## rubidium yttrium tin arsenide RbY₃SnAs₄ [P6₃mc, hexagonal], temperature: 300
ML-r²SCAN+rVV10 results
r2SCAN-BTE orientationally averaged lattice thermal conductivity at 300 K in the isotopically pure limit: 3.05 W m⁻¹ K⁻¹

## RbBrCl₂ [R3̄m, rhombohedral]
ML-DFT-HSE06 results
predicted energy gap: 3.61 eV

## LaOF(001) on Au₂O₃(100)
ML-r²SCAN+rVV10 with HSE06 band edges results
valence band offset (LaOF relative to Au₂O₃): -0.03 eV

## Ti₃Fe on an a-HfO₂ substrate
ML-DFT-r2SCAN results
remark: a learned potential made the glass; this method failed a lab check
effective metal work function: 3.54 eV